Estimates, from a fitted model

Columns: ML-estimated refractive index; ML-estimated Young's modulus [gigapascals]; ML-estimated enthalpy of formation ΔH_f [eV/atom]
Cr$_2$SnO$_{1.8}$F$_{4.2}$H$_{0.09}$ = 1.91, 89, -2.49
BaCS$_3$ = 2.06, 29.0, -1.13
AlCl6Ru = 1.92, 22.1, -1.24
AlTlGe$_3$O$_8$ = 1.78, 90, -2.10
Mn$_2$H$_8$S$_3$Br$_2$O$_{12}$ = 1.61, 35.6, -1.33
CsSmP$_2$O$_7$ = 1.62, 60, -2.99
SrZnSi$_2$O$_6$ = 1.72, 142, -3.02
KBe4NbO7 = 1.80, 167, -2.92